Surrogate-model predictions for real and hypothetical materials (not calculations):

formula  space group  system  functional  remark  result
crystalline Ag$_{3}$Mo gate electrode on a-HfO$_{2}$, interfacial oxygen 2 nm⁻²  -  -  ML-DFT-r2SCAN  a learned potential made the glass  unrelaxed work of separation 2.01 J/m²
amorphous Mg75Ta25 oxynitride with 78% N  -  -  ML-DFT-r2SCAN  a learned potential made the glass  static dielectric constant 14.8
Si$_{2}$BAs  I$\bar{4}$2d  diffusion of interstitial As, path: the easiest  ML-HSE06 on a learned potential's paths  -  migration barrier 0.79 eV
Pnma SrTa2O6(100) on I-42d CuBS2(101)  -  -  ML-r2SCAN+rVV10 with HSE06 band edges  -  valence offset (film less substrate) -3.31 eV